Crystal; Functional; Unrelaxed W_sep [J m⁻²]
1L-WSSe (Se side down) on an Ag(110) electrode; ML-r²SCAN+rVV10; 0.67
1L-SnSe on a NiSi2(110) electrode; ML-r²SCAN+rVV10; 0.68
1L-MoSi2N4 on a NbN(100) electrode; ML-r²SCAN+rVV10; 0.66
1L-PtTe2 on an In(101) electrode; ML-r²SCAN+rVV10; 0.57
1L-Bi2Se3 on a TiS2 electrode; ML-r²SCAN+rVV10; 0.25
1L-SnS2 on a Ti2CCl2 electrode; ML-r²SCAN+rVV10; 0.23
1L-ZrSe2 on a HfSiS electrode; ML-r²SCAN+rVV10; 0.27
1L-SnO on a Co(0001) electrode; ML-r²SCAN+rVV10; 1.58